Surrogate-model predictions for known or invented materials (not simulated directly)

ML-DFT (r2SCAN) predicts that MnIn6Cu in Fm-3m has a largest spin moment within a sphere of 3.90 μB.

ML-DFT (r2SCAN) gives SbV3O9 in Cc a longitudinal sound speed of 3.19 km/s.

ML-DFT (r2SCAN) gives Gd₂CuB₈O₁₆ in P-1, no. 2 (at a temperature of 300 K) a four phonon percent of heat carrying phonons scattering of 15.0.

ML-r²SCAN shifted to the HSE06 gap + spin-orbit coupling gives UOF4 in R3m an estimated onset above band gap of 0.063 eV.

ML-DFT (r2SCAN) gives In6ReO12 in R-3 a widest phonon gap of 40 cm-1.

ML-DFT (r2SCAN) predicts that KBa2Nb2MoO9 in Cmcm has a net magnetic moment of 0.000 μB/atom.

ML-DFT (r2SCAN) gives Cr₄CaSi in P4/mmm, no. 123 a lowest plasmon of 15.5 eV.

ML-r²SCAN+rVV10 shifted to the HSE06 gap gives Ba₅P₃Cl in P6₃/mcm, no. 193 a refractive index at 589 nm (across c) of 3.26.